Se$_2$S (space group No. 5); ML-DFT-r2SCAN; estimated minimum direct band gap 1.64 eV
CsCuHfSe2O (space group Cmcm); ML-DFT-HSE06; estimated minimum direct band gap 1.59 eV